Estimated by a model fitted to DFT

We ran ML-predicted HSE06 on P on F's site next to S on F's site in fluorite CaF2 (remark: shallow levels aren't counted) and found that its charge transition level (0/-1) below the conduction band minimum is 4.19 eV.

We ran estimated HSE06 on the 1NN complex of substitutional Al on the Ti site with substitutional Cu on the Ti site in tetragonal SrTiO3 (remark: shallow levels aren't counted) and found that its energy of the +1/0 transition below the conduction band bottom is 2.96 eV.

When scandium in place of one gallium atom paired with a tellurium atom occupying an oxygen site in InGaZnO4 [P2/m] (an ordered alloy) is calculated with ML-HSE06 (remark: shallow levels aren't counted), the E_C − ε(+5/+4) is 2.98 eV.

We ran ML-estimated HSE06 on a complex of a titanium atom occupying a beryllium site and a Be_i interstitial in wurtzite BeO (remark: shallow levels aren't counted) and found that its transition level below conduction band (-1/-2) is 1.15 eV.

When the first-neighbour pair formed by C occupying one N site and the As-on-N substitution in zinc-blende BN is calculated with ML-estimated HSE06 (remark: shallow levels aren't counted), the +2/+1 thermodynamic level below the CBM is 5.62 eV.

When substitutional Ca on the Al site and Y on the La sublattice on neighbouring sites in rhombohedral perovskite LaAlO3 is calculated with estimated HSE06 (remark: shallow levels aren't counted), the +2/+1 transition level relative to the CBM (downward) is 5.13 eV.

We ran ML-estimated HSE06 on a complex of substitutional C on the O sublattice and a Mn atom at an interstitial site in orthorhombic Si2N2O (remark: shallow levels aren't counted) and found that its ε(-1/-2) measured down from the conduction band edge is 0.75 eV.

When C at an O site next to interstitial O in α-quartz GeO2 is calculated with ML-predicted HSE06 (remark: shallow levels aren't counted), the 0/-1 thermodynamic level below the CBM is 0.83 eV.